Estimated by a model fitted to DFT

P21/c As2Se3(010)/I4/mmm Ba2ZrO4(001) interface by ML-estimated r²SCAN+rVV10 → work of separation 0.46 J/m²
P63/mmc Be(0001)/I4/m Ti5Se4(100) interface by ML-estimated r²SCAN+rVV10 → work of separation 0.8 J/m²
R-3m PtCoO2(11-20)/P63mc GaN(10-10) interface by ML-estimated r²SCAN+rVV10 (remark: this method failed a lab check: work of separation) → work of separation 2.06 J/m²
P21/c NdS2(100)/Pnnm FeP2(101) interface by ML-estimated r²SCAN+rVV10 → work of separation 1.51 J/m²
Im-3m Na(100)/Pm-3m YPd3(110) interface by ML-estimated r²SCAN+rVV10 → work of separation 1.76 J/m²
I41/amd Sn(110)/F-43m BP(111)A interface by ML-estimated r²SCAN+rVV10 (remark: this method failed a lab check: work of separation) → work of separation 1.54 J/m²
Fm-3m PaAs(100) on R32 Ni3S2(10-11) by ML-estimated r²SCAN+rVV10 → work of separation 2.39 J/m²
Fm-3m Pd(100)/I23 Bi12SiO20(110) interface by ML-estimated r²SCAN+rVV10 (remark: this method failed a lab check: work of separation) → work of separation 1.32 J/m²
Fm-3m Ag(110)/Ama2 Sr2SnS4(010) interface by ML-estimated r²SCAN+rVV10 (remark: this method failed a lab check: work of separation) → work of separation 0.76 J/m²
Fm-3m Ir(110) on Fm-3m Li2Te(111) by ML-estimated r²SCAN+rVV10 (remark: this method failed a lab check: work of separation) → work of separation 2.02 J/m²
Pm-3m NbO(100)/I4/mcm Hf2Ge(101) interface by ML-estimated r²SCAN+rVV10 → work of separation 3.12 J/m²
Fm-3m Pb(100)/R-3m Ti8C5(01-12) interface by ML-estimated r²SCAN+rVV10 → work of separation 1.77 J/m²